These calculated values have been blurred a little, so none is exact

## HfO2 (Pca21), La on Hf's site next to Si on Hf's site
approximate HSE06 results
complex binding energy for (La_Hf–Si_Hf)⁻ formed from La_Hf⁻ + Si_Hf⁰ (positive means attraction): 0.78 eV

## monoclinic ZrO2 (P21/c), Al on Zr's site next to interstitial H
approximate HSE06 results
complex binding energy for (Al_Zr–Hᵢ)⁺ formed from Al_Zr⁰ + Hᵢ⁺ (positive means attraction): 0.21 eV

## 4H-silicon carbide, Si–Si complex (Si_C–Si_C)
approximate HSE06 results
complex binding energy for neutral pair from neutral constituents (positive means attraction): 0.02 eV

## ZrSiO4 (I41/amd), Al on Si's site next to a vacancy of O
approximate HSE06 results
complex binding energy for (Al_Si–V_O)²⁻ formed from Al_Si⁻ + V_O⁻ (positive means attraction): -0.87 eV

## 3C-gallium(III) phosphide, H–Zn complex (Hᵢ–Zn_Ga)
approximate HSE06 results
complex binding energy for (Zn_Ga–Hᵢ)²⁻ formed from Zn_Ga⁻ + Hᵢ⁻ (positive means attraction): -0.46 eV

## cubic indium(III) oxide, Zn–Si complex (Zn_In–Si_In)
approximate HSE06 results
complex binding energy for (Si_In–Zn_In)⁺ formed from Si_In⁺ + Zn_In⁰ (positive means attraction): 1.13 eV

## cubic cadmium telluride, Ga–Ag complex (Ga_Cd–Ag_Cd)
approximate HSE06 results
complex binding energy for Fermi energy at mid-gap (positive means attraction): 0.34 eV

## HfZrO4 (Pc), La on Zr's site next to Y on Hf's site, an ordered alloy
approximate HSE06 results
remark: the host may rearrange around La_Zr–Y_Hf(+2); the host may rearrange around La_Zr(+2); the host may rearrange around Y_Hf(+1)
complex binding energy for Fermi level at the host's own trapped hole's level (positive means attraction): 0.7 eV

## zinc-blende GaSb (F-43m), Si on Sb's site next to Zn on Ga's site
approximate HSE06 results
complex binding energy for Fermi energy at the conduction band edge (positive means attraction): 0.12 eV

## InGaZnO₄ (IGZO) (P2/m), Sn–Al complex (Sn_In–Al_Zn), ordered arrangement of the alloy atoms
approximate HSE06 results
complex binding energy for (Al_Zn–Sn_In)²⁺ formed from Al_Zn⁺ + Sn_In⁺ (positive means attraction): -0.41 eV

## wurtzite gallium(III) nitride, O–C complex (O_N–C_Ga)
approximate HSE06 results
complex binding energy for (C_Ga–O_N)²⁺ formed from C_Ga⁺ + O_N⁺ (positive means attraction): 0.77 eV

## α-quartz silicon dioxide, P–C complex (P_Si–C_O)
approximate HSE06 results
complex binding energy for neutral pair from neutral constituents (positive means attraction): 3.98 eV

## h-BN (P63/mmc), C on N's site next to a vacancy of N
approximate HSE06 results
remark: C_N–v_N(0) has rearranged away from the named sites
complex binding energy for neutral pair from neutral constituents (positive means attraction): 2.99 eV

## silicon-I, Co–C complex (Coᵢ–C_Si)
approximate HSE06 results
complex binding energy for (C_Si–Coᵢ)⁰ formed from C_Si⁰ + Coᵢ⁰ (positive means attraction): 0.09 eV

## 2H-aluminum nitride, vacancy–C complex (V_Al–C_N)
approximate HSE06 results
remark: C_N–v_Al(-4) may not be converged; C_N–v_Al can rearrange into a lower defect; v_Al can rearrange into a lower defect
complex binding energy for (C_N–V_Al)⁴⁻ formed from C_N⁻ + V_Al³⁻ (positive means attraction): -2.39 eV

## tetragonal germania, vacancy–F complex (V_Ge–F_O)
approximate HSE06 results
remark: the host may rearrange around F_O–v_Ge(0); F_O–v_Ge can rearrange into a lower defect; the host may rearrange around v_Ge(-1); v_Ge can rearrange into a lower defect
complex binding energy for (F_O–V_Ge)⁰ formed from F_O⁺ + V_Ge⁻ (positive means attraction): 1.95 eV

## zinc-blende gallium(III) arsenide (F-43m), vacancy–Se complex (V_Ga–Se_As)
approximate HSE06 results
remark: v_Ga can rearrange into a lower defect
complex binding energy for neutral pair from neutral constituents (positive means attraction): 2.1 eV

## cubic scandia (Ia-3), vacancy–Zr complex (V_O–Zr_Sc)
approximate HSE06 results
complex binding energy for (Zr_Sc–V_O)⁺ formed from Zr_Sc⁺ + V_O⁰ (positive means attraction): -0.13 eV

## zinc-blende InP (F-43m), Sn on In's site next to a vacancy of In
approximate HSE06 results
remark: Sn_In–v_In can rearrange into a lower defect; v_In can rearrange into a lower defect
complex binding energy for Fermi energy at mid-gap (positive means attraction): 0.73 eV

## sapphire (aluminum oxide), Si–Ga complex (Si_Al–Ga_Al)
approximate HSE06 results
complex binding energy for (Ga_Al–Si_Al)⁺ formed from Ga_Al⁰ + Si_Al⁺ (positive means attraction): 0.21 eV

## wurtzite zinc(II) oxide, vacancy–Sn complex (V_Zn–Sn_Zn)
approximate HSE06 results
complex binding energy for (Sn_Zn–V_Zn)⁺ formed from Sn_Zn²⁺ + V_Zn⁻ (positive means attraction): 1.67 eV

## HfSiO4 (I41/amd), Al on Si's site next to Al on Si's site
approximate HSE06 results
remark: the host may rearrange around Al_Si–Al_Si(+1)
complex binding energy for (Al_Si–Al_Si)⁺ formed from Al_Si⁰ + Al_Si⁺ (positive means attraction): 0.72 eV

## bixbyite yttria, N–F complex (N_O–F_O)
approximate HSE06 results
complex binding energy for (F_O–N_O)²⁻ formed from F_O⁻ + N_O⁻ (positive means attraction): -0.3 eV

## tungstenite (tungsten disulphide) (P6₃/mmc), vacancy–O complex (V_W–O_S)
approximate HSE06 results
remark: O_S–v_W(-3) may not be converged; v_W(-3) may not be converged
complex binding energy for (O_S–V_W)³⁻ formed from O_S⁰ + V_W³⁻ (positive means attraction): 0.61 eV